Surrogate-model predictions

With surrogate HSE06, we obtain for La on Zr's site next to P on Hf's site in HfZrO4 in Pc (an ordered alloy) (remark: shallow levels aren't counted) an Ec − ε(-2/-4) of 0.49 eV.
With ML-estimated HSE06, we obtain for the arsenic–palladium complex (As_Si–Pd_Si) in silicon (remark: shallow levels aren't counted) an Ec − ε(0/-1) of 0.12 eV.
With ML-predicted HSE06, we obtain for the tantalum–nitrogen complex (Ta_Ga–Nᵢ) in monoclinic IGZO in P2/m (an ordered alloy) (remark: shallow levels aren't counted) an Ec − ε(+4/+3) of 2.75 eV.
Calculations on the carbon–lithium complex (C_O–Li_Al) in sapphire (aluminium oxide) with ML-estimated HSE06 (remark: shallow levels aren't counted) yield an Ec − ε(+2/+1) of 5.71 eV.
Calculations on F on O's site next to Te on O's site in HfO2 in Pca21 with ML-predicted HSE06 (remark: shallow levels aren't counted) yield an Ec − ε(+5/+3) of 5.04 eV.
Calculations on Mg on Ge's site next to P on O's site in alpha-quartz GeO2 in P3121 with ML-predicted HSE06 (remark: shallow levels aren't counted) yield an Ec − ε(+3/+2) of 3.29 eV.
Calculations on the carbon–hydrogen complex (C_O–Hᵢ) in zinc(II) oxide with surrogate HSE06 (remark: shallow levels aren't counted) yield an Ec − ε(+5/+3) of 2.51 eV.
With ML-HSE06, we obtain for P on O's site next to Zr on Ti's site in tetragonal SrTiO3 in I4/mcm (remark: shallow levels aren't counted) an Ec − ε(+7/+5) of 2.33 eV.